formula & space group & case & method & remark & transition level above valence band (0/-1) [eV] \\
\hline
Mg3Ga2N4 & C2/c & Ga on N's site & ML-HSE06 & further charges may be stable & 2.08 \\
ordered Ba$_{1.5}$Ca$_{0.5}$Si & Ibam, no. 72 & substitutional Cs on the Ba site (Cs$_{Ba}$) & ML-HSE06 & further charges may be stable & 0.02 \\
C20H22Ag2F12O4S4 & P-1 & Ag vacancy & ML-r2SCAN+rVV10 with HSE06 band edges & further charges may be stable & 1.76 \\
PbSnTe2 & R3m & N on Te's site & ML-r2SCAN+rVV10 with HSE06 band edges & further charges may be stable & 0.00 \\
HoVO$_{3}$ & Pnma, no. 62 & substitutional N on the O site (N$_{O}$) & ML-HSE06 & further charges may be stable; 4f levels left out & 1.08 \\
K3VO3S & P21/m & N on O's site & ML-HSE06 & further charges may be stable & 1.78 \\
P2S7 & P21/c & As on S's site & ML-HSE06 & further charges may be stable & 2.01 \\
Ba2ZrTiO6 & Fm-3m & N on O's site & ML-DD-RSH-CAM & further charges may be stable & 2.36 \\
Ca4Sc2Si2O11 & C2 & Ca vacancy & ML-HSE06 & further charges may be stable & 0.81 \\
LaOF & P4/nmm, no. 129 & substitutional N on the O site (N$_{O}$) & ML-DD-RSH-CAM & further charges may be stable & 3.50 \\
TlVO(SO$_{4}$)$_{2}$ & P2$_{1}$2$_{1}$2$_{1}$, no. 19 & substitutional Cr on the vanadium site (Cr$_{V}$) & ML-DD-RSH-CAM & further charges may be stable & 2.58 \\
MgAl$_{2}$GeN$_{4}$ & I-42m, no. 121 & Al on the Ge site (Al$_{Ge}$) & ML-r2SCAN with HSE06 band edges & further charges may be stable & 1.12 \\
CsGdSeS & P6$_{3}$mc, no. 186 & substitutional N on the S site (N$_{S}$) & ML-r2SCAN+rVV10 with HSE06 band edges & further charges may be stable & 0.83 \\
K$_{2}$PtF$_{6}$ & P-3m1, no. 164 & native Pt interstitial (Pt$_{i}$) & ML-r2SCAN with HSE06 band edges & further charges may be stable & 3.88 \\
InVO4 & Cmcm & Mg on In's site & ML-DD-RSH-CAM & further charges may be stable & 1.74 \\
La$_{2}$O$_{3}$ & P-3m1, no. 164 & substitutional N on the O site (N$_{O}$) & ML-r2SCAN & further charges may be stable & 2.17 \\
Zn$_{5}$Sn$_{4}$Ta$_{2}$O$_{18}$ & R-3, no. 148 & Ta on the Sn site (Ta$_{Sn}$) & ML-r2SCAN with HSE06 band edges & further charges may be stable & 4.29 \\
RbKTeO$_{3}$ & P-3, no. 147 & substitutional Ca on the Rb site (Ca$_{Rb}$) & ML-HSE06 & further charges may be stable & 3.99 \\
Sc$_{2}$Te$_{3}$ & Fddd, no. 70 & substitutional Sb on the Te site (Sb$_{Te}$) & ML-HSE06 & further charges may be stable & 0.01 \\
chalcopyrite MgGeSb$_{2}$ & - & Sb-site vacancy (V$_{Sb}$) & ML-DD-RSH-CAM & further charges may be stable & 0.33 \\
Hf3SiO8 & I-42m & N on O's site & ML-HSE06 & further charges may be stable & 1.90 \\
Mg$_{2}$ZnSe$_{2}$S & Cmc2$_{1}$, no. 36 & substitutional As on the S site (As$_{S}$) & ML-r2SCAN with HSE06 band edges & further charges may be stable & 1.51 \\
AmAsO$_{4}$ & I4$_{1}$/a, no. 88 & substitutional Al on the Am site (Al$_{Am}$) & ML-HSE06 & further charges may be stable & 2.12 \\
beta-cryolite (Na$_{3}$AlF$_{6}$) & Immm, no. 71 & F-site vacancy (V$_{F}$) & ML-DD-RSH-CAM & further charges may be stable & 9.34 \\
CaAl2GeN4 & I-42m & Mg on Al's site & ML-HSE06 & further charges may be stable & 0.65 \\
ScGaN2 & Pmc21 & interstitial N & ML-HSE06 & further charges may be stable & 1.95 \\
LaScO$_{2}$Te & Cmcm, no. 63 & Te-site vacancy (V$_{Te}$) & ML-r2SCAN with HSE06 band edges & further charges may be stable & 2.00 \\
Y2OS2 & P21/c & Cr on Y's site & ML-DD-RSH-CAM & further charges may be stable & 1.50 \\
Sc2ZnInAgHgSe7 & P-1 & Ag on Zn's site & ML-HSE06 & further charges may be stable & 0.12 \\
SbPO4 & P21/m & N on O's site & ML-HSE06 & further charges may be stable & 1.40 \\
SrGa$_{2}$O$_{4}$ & P2$_{1}$/c, no. 14 & substitutional Li on the Sr site (Li$_{Sr}$) & ML-r2SCAN with HSE06 band edges & further charges may be stable & 1.58 \\
K$_{2}$Sr$_{8}$Ca$_{6}$Cd$_{2}$Te$_{17}$ & Amm2, no. 38 & Te on the Cd site (Te$_{Cd}$) & ML-r2SCAN+rVV10 with HSE06 band edges & further charges may be stable & 1.41 \\